Surrogate-model predictions

ZnO, C-on-O substitution neighboring a Ge-on-Zn substitution; surrogate HSE06; binding energy for E_F at midgap (isolated defects minus complex): 1.33 eV
4H-SiC (space group P63mc), Ti on Si's site next to interstitial Cl; ML-estimated HSE06; binding energy for neutral defects (isolated defects minus complex): 1.71 eV
β-Ga2O3 (space group C2/m), Si on Ga's site next to interstitial Fe; estimated HSE06; binding energy for (Si_Ga–Feᵢ)[3+] from Si_Ga[+] + Feᵢ[2+] (isolated defects minus complex): -0.74 eV
monoclinic ZnGaInO₄ (space group P2/m, No. 10), Zn antisite on the Ga site neighboring Co in an interstitial position, alloy in an ordered configuration; ML-HSE06; binding energy for (Zn_Ga–Coᵢ)[2+] from Zn_Ga[0] + Coᵢ[2+] (isolated defects minus complex): 1.22 eV
monoclinic HfO₂, Al-on-Hf substitution neighboring Cu in an interstitial position; surrogate HSE06; binding energy for neutral defects (isolated defects minus complex): 5.22 eV
Ge, substitutional Ga neighboring substitutional Zn; ML-HSE06; binding energy for (Ga_Ge–Zn_Ge)[3-] from Ga_Ge[-] + Zn_Ge[2-] (isolated defects minus complex): -0.88 eV
alpha-Al₂O₃, Mg-on-Al substitution neighboring Mn in an interstitial position; ML-HSE06; binding energy for (Mg_Al–Mnᵢ)[2+] from Mg_Al[-] + Mnᵢ[3+] (isolated defects minus complex): 1.71 eV
Si, substitutional S neighboring Ni in an interstitial position; ML-HSE06; binding energy for (S_Si–Niᵢ)[0] from S_Si[0] + Niᵢ[0] (isolated defects minus complex): 0.43 eV
tetragonal TiSrO₃, C-on-Ti substitution neighboring C in an interstitial position; estimated HSE06; binding energy for (C_Ti–Cᵢ)[4+] from C_Ti[0] + Cᵢ[4+] (isolated defects minus complex): 2.01 eV
bixbyite In2O3 (space group Ia-3), vacancy of In next to interstitial Co; surrogate HSE06; binding energy for (V_In–Coᵢ)[-] from V_In[3-] + Coᵢ[2+] (isolated defects minus complex): 4.11 eV
wurtzite AlN (space group P63mc), Si on Al's site next to Sn on Al's site; estimated HSE06; binding energy for E_F at the CBM (isolated defects minus complex): 1.04 eV
zinc-blende InP (space group F-43m), Ti on In's site next to interstitial H; ML-predicted HSE06; binding energy for (Ti_In–Hᵢ)[+] from Ti_In[0] + Hᵢ[+] (isolated defects minus complex): 0.29 eV
zincblende BN, Si-on-B substitution neighboring a Zn-on-B substitution; estimated HSE06; binding energy for (Si_B–Zn_B)[+] from Si_B[+] + Zn_B[0] (isolated defects minus complex): 0.14 eV
GaSb, C-on-Ga substitution neighboring Mn in an interstitial position; ML-HSE06; binding energy for E_F at the VBM (isolated defects minus complex): 0.2 eV
tetragonal rutile SnO₂, H in an interstitial position neighboring vanadium in an interstitial position; estimated HSE06; binding energy for E_F at the CBM (isolated defects minus complex): 0.57 eV
2H-WSe₂, B-on-W substitution neighboring a Se vacancy; estimated HSE06; binding energy for (B_W–V_Se)[+] from B_W[0] + V_Se[0] + h⁺ (isolated defects minus complex): 1.14 eV